* I4/mmm Sr2TiO4(001) on Pnma YScO3(001): ML-r2SCAN+rVV10 with HSE06 band edges valence offset (film less substrate) -0.23 eV
* Au in Cu at 700 K: ML-r²SCAN free energy of segregation to grain boundaries -0.32 eV
* YInSe3 in Cmc21, (110) surface: ML-r2SCAN+rVV10 ionization energy 6.13 eV
* NbZn2Cd2Ag3Te4S4 in C2, (102) facet: ML-r²SCAN surface energy 0.29 J/m2
* Ni3Te in Pm: ML-r²SCAN predicted band gap 0.00 eV
* Si0.66Al0.21P0.08Mg0.05O1.89 glass: ML-r2SCAN+rVV10 (remark: a learned potential made the glass) density 2.36 g/cm³
* Au(110) on Fe3Si(111): ML-r2SCAN+rVV10 (remark: this method failed a lab check) work of separation 3.63 J/m²
* Cu3TaSe3N in R3m, neutral Cu vacancy, Cu-rich: ML-r²SCAN formation energy 0.89 eV
* film of Ni(111) on cubic perovskite-structured SrVO3(110): ML-r2SCAN+rVV10 (remark: this method failed a lab check) work of separation 1.45 J/m²
* Zn0.17Te0.56S0.27 glass: ML-r²SCAN (remark: a learned potential made the glass) static dielectric constant 25.5
* BaCa4O5 in C2/m, Cl on O's site: ML-HSE06 (remark: further charges may be stable) transition level above valence band (+1/0) 4.55 eV
* Bi4CaTe7 in P-3m1: ML-r2SCAN and r2SCAN+rVV10 electronic permittivity 18.2
* Sr3Bi2Se6 in Cmcm: ML-GW (G0W0 from r2SCAN) predicted band gap 1.46 eV
* MgCoBi in F-43m: ML-r²SCAN phonon-limited resistivity at 300 K 32.4 μΩ cm
* Cu2MoO3 in Immm: ML-r²SCAN shear modulus 40.8 GPa
* PbDyBi3Si3O13 in P-1: ML-HSE06 (remark: 4f levels left out) predicted band gap 4.53 eV